CHfTeU (space group P63mc) by ML-r2SCAN → Im ε_inter at ħω = 1.25 eV 19.6
La2Cu3Sn (space group Fmmm) by ML-r2SCAN → Im ε_inter at ħω = 1.25 eV 27.7
La2AgGa2 (space group P-3m1) by ML-r2SCAN → Im ε_inter at ħω = 1.25 eV 28.3
Zn3Ga9Rh8 (space group P4/n) by ML-r2SCAN → Im ε_inter at ħω = 1.25 eV 21.9
CaIn4N8Nb3 (space group R-3m) by ML-r2SCAN → Im ε_inter at ħω = 1.25 eV 3.33
In2Rh5Zr (space group I4/mmm) by ML-r2SCAN → Im ε_inter at ħω = 1.25 eV 44.2
AgCa2Fe (space group P4/mmm) by ML-r2SCAN → Im ε_inter at ħω = 1.25 eV 22.3
Hf2Mg4Si2Sn2Zn (space group Cmmm) by ML-r2SCAN → Im ε_inter at ħω = 1.25 eV 24.1
Ga2InPd2Sc (space group P-3m1) by ML-r2SCAN → Im ε_inter at ħω = 1.25 eV 20.5
Y2Ir3CuSn4 (space group P-4m2) by ML-r2SCAN → Im ε_inter at ħω = 1.25 eV 24.0
SrAg3As (space group P4/nmm) by ML-r2SCAN → Im ε_inter at ħω = 1.25 eV 14.0
SrCu3Te3 (space group P63/m) by ML-r2SCAN+rVV10 → Im ε_inter at ħω = 1.25 eV 3.13
Hf8Se16Sr (space group P-3m1) by ML-r2SCAN+rVV10 → Im ε_inter at ħω = 1.25 eV 0.210
Bi5LaMg6 (space group Immm) by ML-r2SCAN → Im ε_inter at ħω = 1.25 eV 5.38
MgSb5Y2ZnZr (space group Cmcm) by ML-r2SCAN+rVV10 → Im ε_inter at ħω = 1.25 eV 17.8
C4CoHf (space group Pbam) by ML-r2SCAN → Im ε_inter at ħω = 1.25 eV 21.5
Au3PPt (space group C2/m) by ML-r2SCAN → Im ε_inter at ħω = 1.25 eV 30.0
MnZr5 (space group Cmmm) by ML-r2SCAN → Im ε_inter at ħω = 1.25 eV 36.0
Sc8Ti4SeS3 (space group R3m) by ML-r2SCAN → Im ε_inter at ħω = 1.25 eV 25.1
GaLa2Si (space group Imm2) by ML-r2SCAN → Im ε_inter at ħω = 1.25 eV 21.5
Ca2Ni3Ru (space group R-3m) by ML-r2SCAN → Im ε_inter at ħω = 1.25 eV 38.8
Ga3Ru2Sr3 (space group Cmcm) by ML-r2SCAN → Im ε_inter at ħω = 1.25 eV 23.5
Zr2AuC (space group Cmcm) by ML-r2SCAN → Im ε_inter at ħω = 1.25 eV 22.0
In2Mg2SrYZn2 (space group P-3) by ML-r2SCAN → Im ε_inter at ħω = 1.25 eV 32.4